Surrogate-model predictions

Calculations on Er(0001) (P6_3/mmc) on ScAuSn(110) (F-43m) with estimated r2SCAN+rVV10 (remark: this method failed a lab check: work of separation) yield a work of separation of 2.79 J/m².